Estimated by a model fitted to DFT

Within ML-predicted HSE06, the Lu_Hf substitutional defect directly beside a single Li atom replacing Hf in monoclinic HfO2 (remark: shallow levels aren't counted) is found to have a transition level for -1/-2 relative to the VBM of 1.42 eV.